Machine-learning estimates, not calculations

[surrogate r2SCAN+rVV10] orthorhombic ScGe(001)/cubic Ni3Si(100): separation work = 3.7 J m⁻²
[surrogate r2SCAN+rVV10] I-42m Cu2HgSiTe4(001) on Immm RbO(001): separation work = 0.3 J m⁻²
[surrogate r2SCAN+rVV10] Pm-3m ZrIr3(100) on Fm-3m YSe(100): separation work = 3.5 J m⁻²
[surrogate r2SCAN+rVV10] tetragonal SrNb4O6(001)/hexagonal Ru(10-11): separation work = 2.1 J m⁻²
[surrogate r2SCAN+rVV10] rhombohedral GeTe(11-20)/cubic CsBr(110): separation work = 0.3 J m⁻²
[surrogate r2SCAN+rVV10] cubic HoTl(110)/orthorhombic Ir2Si(100): separation work = 3.9 J m⁻²
[surrogate r2SCAN+rVV10] hexagonal TaB2(10-12)/cubic Yb(111): separation work = 3 J m⁻²
[surrogate r2SCAN+rVV10] cubic CeO2(111)/rhombohedral KErS2(0001): separation work = 0.4 J m⁻²
[surrogate r2SCAN+rVV10] monoclinic LaTaO4(100)/monoclinic PbTi3O7(100): separation work = 1.3 J m⁻²
[surrogate r2SCAN+rVV10] Ag(111) on V2O5(001) (shcherbinaite structure) (remark: this method failed a lab check: a work of adhesion's change between two substrates): ideal work of separation (W_sep) = 0.8 J m⁻²
[surrogate r2SCAN+rVV10] cubic Co(110)/hexagonal CoSn(20-21): separation work = 3.1 J m⁻²
[surrogate r2SCAN+rVV10] cubic Mo3Si(100)/orthorhombic ZrPtGe(001): separation work = 3.8 J m⁻²
[surrogate r2SCAN+rVV10] P-3m1 ZrTe2(0001) on Pm-3m Ti3AlN(110): separation work = 2.1 J m⁻²
[surrogate r2SCAN+rVV10] orthorhombic TiGe2(001)/hexagonal AlB2(0001): separation work = 2.9 J m⁻²
[surrogate r2SCAN+rVV10] cubic RuSi(100)/orthorhombic Cu2CdSiSe4(010): separation work = 1.3 J m⁻²
[surrogate r2SCAN+rVV10] cubic LaSb(100)/hexagonal Pt2Si3(0001): separation work = 1.9 J m⁻²